Compound & Symmetry & Method & Largest shear thickness coupling k2 [%] \\
\hline
SrCaAs$_2$ & P$\bar{6}$m2 & ML-r2SCAN+rVV10 and r2SCAN & 0 \\
InScTeO$_6$ & P4$_2$nm & ML-r2SCAN+U and HSE06 & 0 \\
Mg$_3$BaSe$_4$ & P$\bar{4}$3m & ML-r2SCAN+rVV10 and r2SCAN & 7 \\
V$_2$Ge$_2$Se$_3$S$_4$N & P$\bar{4}$ & ML-r2SCAN+U+rVV10 and HSE06 & 1 \\
RbCoV$_2$O$_7$ & P1 & ML-r2SCAN+U and HSE06 & 3 \\
SnGe$_2$Si & I$\bar{4}$2d & ML-r2SCAN & 0 \\
H8O & Cm & ML-r2SCAN & 5 \\
LaBiV$_2$O$_8$ & I$\bar{4}$m2 & ML-r2SCAN & 9 \\
MgIn$_2$SnO$_6$ & R3 & ML-r2SCAN & 1 \\
Sr2Ag2AsP & P-6m2 & ML-r2SCAN+rVV10 and r2SCAN & 0 \\
FeGe$_4$P$_4$ & P1 & ML-r2SCAN & 0 \\
TiNbSbO6 & Pna21 & ML-r2SCAN & 9 \\
B$_4$SnS$_7$ & Pc & ML-r2SCAN & 2 \\
Ba$_2$ZnHfS$_5$ & Cmc2$_1$ & ML-r2SCAN & 1 \\
LaAlCo$_2$Bi$_2$O$_9$ & Amm2 & ML-r2SCAN+U and HSE06 & 8 \\
BaNb$_2$F$_{12}$ & C2 & ML-r2SCAN+rVV10 and r2SCAN & 1 \\
CoCa$_2$TiO$_6$ & R3 & ML-r2SCAN+U and HSE06 & 11 \\
CdBeS$_2$ & Pmn2$_1$ & ML-r2SCAN & 1 \\
Y$_3$FeO$_6$ & Cmc2$_1$ & ML-r2SCAN+U and HSE06 & 1 \\
CuCdAlS$_3$ & Cm & ML-r2SCAN+rVV10 and r2SCAN & 3 \\
Cu$_2$Al$_2$Te$_3$O & C2 & ML-r2SCAN+rVV10 and r2SCAN & 1 \\
SrW2TeO9 & P21 & ML-r2SCAN & 6 \\
BaSrLaBO$_5$ & Cmc2$_1$ & ML-r2SCAN & 2 \\
SrIrSeO$_6$ & P312 & ML-r2SCAN and HSE06 & 0 \\
AgGa$_3$As$_2$S$_2$ & P$\bar{4}$m2 & ML-r2SCAN & 0 \\
Be$_3$GaRhO$_6$ & R3m & ML-r2SCAN & 0 \\
Cs$_2$Lu$_2$SiSnS$_4$O$_4$ & Pc & ML-r2SCAN+rVV10 and r2SCAN & 2 \\
CsTmSnSe4 & P212121 & ML-r2SCAN+rVV10 and r2SCAN & 0 \\
AgAl$_3$As$_2$Se$_2$ & P$\bar{4}$m2 & ML-r2SCAN & 0 \\
RbZn$_4$Sb$_3$O$_{12}$ & R3 & ML-r2SCAN & 2 \\
Mg2NiF6 & P63mc & ML-r2SCAN & 0 \\
In$_3$AlSb$_4$ & P$\bar{4}$3m & ML-r2SCAN+rVV10 and r2SCAN & 0 \\